Rough figures, taken from calculations and perturbed at random

Task: estimate the approximate HSE06 result for a complex of a vacant O site and a H_i interstitial in polar orthorhombic HfO2 (Pca21) (remark: the atom fills the vacancy).
Answer: binding energy (positive if they attract) (between neutral defects) 2.82 eV